Machine-learning estimates, not calculations

low quartz (silica), (Lu_Si + Ge_Si) complex by surrogate HSE -> binding energy of the complex ((Ge_Si-Lu_Si) (q = 0) from Ge_Si (q = 0) + Lu_Si (q = 0), positive means attraction) 0.12 eV
Si (silicon), (Au_Si + Au_Si) complex by ML-predicted HSE (remark: shallow levels aren't counted) -> transition level ε(1-/0) measured from the VBM 0.67 eV
theta-alumina, (Sr_Al + Sn_Al) complex by ML-estimated HSE (remark: shallow levels aren't counted) -> transition level ε(2-/0) measured from the VBM 5.49 eV
baddeleyite-type hafnium oxide, (Sn_Hf + P_Hf) complex by surrogate HSE (remark: shallow levels aren't counted) -> transition level ε(5-/3-) measured from the VBM 5.42 eV
zinc-blende ZnSe, B on Zn's site next to F on Se's site by ML-predicted HSE (remark: shallow levels aren't counted) -> transition level ε(0/2+) measured from the VBM 1.76 eV
Nb (niobium), vacancy-assisted diffusion of substitutional N on Nb sites by ML-estimated r²SCAN -> migration barrier 1.35 eV
2H-tungsten disulfide, (Cu_i + Re_W) complex by estimated HSE -> binding energy of the complex (Fermi level at the valence band maximum, positive means attraction) -0.45 eV
3C-silicon carbide (F-43m), (Sn_Si + Cl_C) complex by ML-estimated HSE -> binding energy of the complex ((Cl_C-Sn_Si) (q = +2) from Cl_C (q = +2) + Sn_Si (q = 0), positive means attraction) 0.12 eV
bixbyite indium oxide, (N_i + Ge_In) complex by ML-HSE -> binding energy of the complex (neutral defects, positive means attraction) 1.25 eV
GaN (gallium nitride), (Cl_i + Ge_Ga) complex by estimated HSE (remark: shallow levels aren't counted) -> transition level ε(1+/2+) measured from the VBM 1.81 eV
GaAs (gallium arsenide), vacancy-assisted diffusion of substitutional F on As sites, q = +1 by ML-predicted r²SCAN -> migration barrier 2.44 eV
CuAu-I ordered InGaAs2, (V_In + Ni_Ga) complex, ordered mixed crystal by ML-estimated HSE -> binding energy of the complex ((Ni_Ga-V_In) (q = -1) from Ni_Ga (q = -1) + V_In (q = 0), positive means attraction) 0.27 eV
anatase titanium dioxide (I41/amd), (F_i + Al_Ti) complex by ML-estimated HSE (remark: shallow levels aren't counted) -> transition level ε(1-/0) measured from the VBM 1.19 eV
fluorite-type calcium fluoride, vacancy-assisted diffusion of substitutional Hf on Ca sites, q = 0 by ML-predicted r²SCAN -> migration barrier 2.94 eV
monoclinic zirconia (P21/c), (Cr_i + N_O) complex by ML-estimated HSE (remark: shallow levels aren't counted) -> transition level ε(2-/1-) measured down from the CBM 0.14 eV
MgO (magnesium oxide), (Li_Mg + La_Mg) complex by ML-HSE -> binding energy of the complex ((La_Mg-Li_Mg) (q = +1) from La_Mg (q = +1) + Li_Mg (q = 0), positive means attraction) 0.31 eV
ZnO (zinc oxide), (In_Zn + As_O) complex by ML-HSE -> binding energy of the complex ((As_O-In_Zn) (q = +1) from As_O (q = 0) + In_Zn (q = +1), positive means attraction) 0.15 eV
rutile tin dioxide, Ga interstitial migration, q = +1 by estimated r²SCAN -> migration barrier 0.61 eV
cuprite (cuprous oxide), (Ti_Cu + F_O) complex by surrogate HSE -> binding energy of the complex (Fermi level in the middle of the gap, positive means attraction) 0.9 eV
beta-gallium oxide, (P_Ga + Mo_Ga) complex by surrogate HSE (remark: shallow levels aren't counted) -> transition level ε(0/2+) measured from the VBM 3.64 eV
wurtzite BeO (P63mc), Ag on Be's site next to C on Be's site by estimated HSE -> binding energy of the complex ((Ag_Be-C_Be) (q = +2) from Ag_Be (q = 0) + C_Be (q = +2), positive means attraction) 0.63 eV
hexagonal lanthanum oxide, Ga interstitial migration, q = -1 by ML-HSE -> migration barrier 0.86 eV
rhombohedral lithium tantalate, Pt interstitial migration, q = +2 by ML-predicted r²SCAN -> migration barrier 2.22 eV
ZnTe (zinc telluride), (Y_Zn + Se_Te) complex by estimated HSE -> binding energy of the complex ((Se_Te-Y_Zn) (q = -1) from Se_Te (q = 0) + Y_Zn (q = -1), positive means attraction) 0.41 eV
Ge (germanium), (Be_i + H_Ge) complex by estimated HSE -> binding energy of the complex (Fermi level in the middle of the gap, positive means attraction) 2.29 eV
monoclinic HfZrO4 (HZO) (Pc), (Fe_i + W_Zr) complex, ordered mixed crystal by ML-predicted HSE (remark: shallow levels aren't counted) -> transition level ε(3-/2-) measured from the VBM 4.99 eV
C (Fd-3m), Ge on C's site next to interstitial Mn by ML-predicted HSE -> binding energy of the complex ((Ge_C-Mn_i) (q = +1) from Ge_C (q = 0) + Mn_i (q = +1), positive means attraction) 0.44 eV
AlN (aluminum nitride), (Nb_Al + Be_Al) complex by ML-HSE (remark: shallow levels aren't counted) -> transition level ε(0/1+) measured down from the CBM 2.07 eV
2H-molybdenum disulfide (P63/mmc), (H_i + Mg_Mo) complex by estimated HSE -> binding energy of the complex (neutral defects, positive means attraction) 1.78 eV
CdTe (cadmium telluride), (Cl_i + W_Cd) complex by estimated HSE -> binding energy of the complex ((W_Cd-Cl_i) (q = +3) from W_Cd (q = +2) + Cl_i (q = +1), positive means attraction) -0.24 eV
rhombohedral lanthanum aluminate, Sn interstitial migration, q = +2 by ML-predicted r²SCAN -> migration barrier 1.47 eV
cubic BN (boron nitride) (F-43m), (Be_i + Na_B) complex by ML-HSE -> binding energy of the complex (neutral defects, positive means attraction) 9.26 eV